Approximate values: calculated results with some random noise added.

For the E_seg (relative to bulk GaAs) of Cu_i at the Al0.25Ga0.75As/GaAs(001) heterointerface (1.56×10¹⁴ atoms/cm²), approximate HSE06 yields about -0.1 eV.
The interfacial segregation energy (Si bulk reference) for Bi_Ge or Bi_Si at the Si0.75Ge0.25/Si(110) interface (1.19×10¹⁴ atoms/cm²) (remark: the alloy is an ordered stand-in), according to approximate r²SCAN, is about 0.0 eV.
For a substitutional Sb impurity (As or P site) at the In0.5Ga0.5As/InP(001) interface (1.43×10¹⁴ atoms/cm²), the E_seg (relative to bulk In0.5Ga0.5As) at the approximate r²SCAN level of theory is about 0.03 eV.
If approximate HSE06 is used for a substitutional B impurity (Al or Ga site) at the AlAs/GaAs(001) interface (1.56×10¹⁴ atoms/cm²), the resulting E_seg (relative to bulk AlAs) is -0.11 eV.
For S in place of Ge or Si at the interface of Si0.75Ge0.25 on Si(001) (1.69×10¹⁴ per cm²) (remark: the alloy is an ordered stand-in), the interfacial segregation energy (Si bulk reference) expected from approximate r²SCAN is -0.08 eV.
For Sc in place of Ga or In at the interface of In0.25Ga0.75N on GaN(0001) (2.85×10¹⁴ per cm²) (remark: a nearly equal site gives another shift), we find the approximate HSE06 E_seg (relative to bulk GaN) to be about -0.1 eV.
The E_seg (relative to bulk In0.25Ga0.75N) that approximate r²SCAN assigns to H_i at the In0.25Ga0.75N/GaN(0001) heterointerface (2.85×10¹⁴ atoms/cm²) is about -0.11 eV.
The interfacial segregation energy (Si bulk reference) obtained with approximate HSE06 for Tl in place of Ge or Si at the interface of Si0.5Ge0.5 on Si(001) (1.69×10¹⁴ per cm²) (remark: the alloy is an ordered stand-in) is -0.26 eV.
